A fitted model's guesses (not first-principles results)

According to ML-r2SCAN with HSE06's shift, amorphous As43Al20Se37 (remark: a learned potential made the glass; this method failed a lab check) has an estimated Tauc optical gap of 1.57 eV.